formula & symmetry & case & theory & remark & result \\
\hline
a-HfO2 with a largely disordered Lu3Pd metal gate, with 2 O/nm² at the interface & - & - & ML-r2SCAN meta-GGA & a learned potential made the glass; this method failed a lab check & effective work function 3.37 eV \\
Fe8Ir3O24Ti3 & No. 2 & - & ML-r2SCAN meta-GGA & - & electronic permittivity 9.4 \\
Ag9Al3NaO17Ta3 & No. 156 & - & ML-HSE06 hybrid DFT & - & estimated band gap 2.35 eV \\
BFO3Sr2 & No. 129 & - & ML-HSE06 hybrid DFT & - & electronic permittivity 2.69 \\
Sr3SiO(100)/Cu2O(110) interface & - & - & ML-r2SCAN+rVV10 with HSE06 band edges & - & valence offset (film less substrate) 1.54 eV \\
Al6Cs2O27P6Rb4 & No. 3 & - & ML-r2SCAN meta-GGA & - & electronic permittivity 2.28 \\
La0.5Y0.5Al0.75In0.25O3/Ba0.5Sr0.5TiO3 on NaSbO3(001) & - & - & an ML model of a dielectric-dependent hybrid with spin–orbit coupling & this method failed a lab check & electron barrier from the first layer into the second -3.07 eV \\
Ce3Tl & R-3m & - & ML-r2SCAN meta-GGA & - & plasma frequency 2.22 eV \\
LiPd(0001)/Hf3AlN(001) & - & - & ML-r2SCAN+rVV10 & this method failed a lab check & work of separation 3.88 J/m² \\
Ca7Mg4ZnO12 & P3m1 & - & ML-PBE0 & - & estimated band gap 5.84 eV \\
As3In4P & No. 25 & phosphorus self-interstitial (P_i) & ML-HSE06 hybrid DFT & further charges may be stable & transition level above valence band (+1/0) 0.57 eV \\
Na(110) coating on ZrO2(110) (polar orthorhombic hafnia structure) & - & - & ML-r2SCAN+rVV10 with HSE06 band edges & - & electron barrier 1.05 eV \\
WO3(001)/trigonal La2O3(0001) interface & - & - & ML-r2SCAN+rVV10 with HSE06 band edges & - & valence offset (film less substrate) -1.59 eV \\
Si(110)/ScAl3N4(010) [wurtzite (11-20)] & - & - & ML-r2SCAN+rVV10 & this method failed a lab check & work of separation 2.17 J/m² \\
Mg2O14P4Pb & No. 173 & - & ML-r2SCAN meta-GGA & - & mean electron mass 1.12 electron masses \\
Si12Ge60Ga28 glass & - & - & an ML model of a learned potential & - & density 4.71 g/cm³ \\
Cs2PtI4 & P4/mmm & - & ML-r2SCAN+rVV10 & - & hole mass 3.7 m_e \\
AgCoSe4(121) surface & No. 10 & - & ML-r2SCAN meta-GGA & - & surface energy 0.42 J/m² \\
FrH11Ni2Sr4 & No. 173 & - & ML-r2SCAN meta-GGA & - & shear modulus 21.7 GPa \\
Pt10Ru9Si6V12 & No. 12 & - & ML-r2SCAN meta-GGA & - & shear modulus 112 GPa \\
AlScSn & No. 216 & - & ML-r2SCAN meta-GGA & without LO-TO splitting & top optical phonon 271 cm⁻¹ \\
CLu5N4 & No. 59 & - & ML-r2SCAN meta-GGA & - & estimated band gap 0.00 eV \\
Bi2Tb5 & No. 15 & - & ML-HSE06 hybrid DFT & 4f levels left out & estimated band gap 0.00 eV \\
Y6ZrIn9Ir5Rh6 & R-3m & - & ML-r2SCAN meta-GGA & - & plasma frequency 2.92 eV \\
amorphous Hf0.8Ge0.2O2 on GaN & - & - & ML-r2SCAN with hybrid band edges & a learned potential made the glass; this method failed a lab check & electron barrier 1.86 eV \\
As30Ti7Se63 glass & - & - & ML-r2SCAN meta-GGA & a learned potential made the glass & static dielectric constant 12.0 \\
AlAs0.875P0.125/Si0.5Ge0.5 on InP(110) & - & - & ML-HSE06 with spin–orbit coupling & this method failed a lab check & hole barrier from the first layer into the second -0.83 eV \\
As10Cs2Na2P2Si11Sn(01-1) surface & No. 1 & - & ML-r2SCAN meta-GGA & - & surface energy 0.40 J/m² \\
Mo3Ge(110)/Sb2S3(100) & - & - & ML-r2SCAN+rVV10 & this method failed a lab check & work of separation 3.02 J/m² \\
Ni6Sn2B & Fm-3m & (100) surface & ML-DFT-LDA & - & surface energy 1.83 J/m² \\
interface of PbZr0.25Ge0.75O3 with KNbO3, (001) orientation, at the in-plane lattice constant of YInO3 & - & - & an ML model of a dielectric-dependent hybrid with spin–orbit coupling & this method failed a lab check & hole barrier from the first layer into the second 0.55 eV \\
Pd(111) coating on CaWO4(001) (scheelite type) & - & - & ML-r2SCAN+rVV10 with HSE06 band edges & - & electron barrier 1.77 eV \\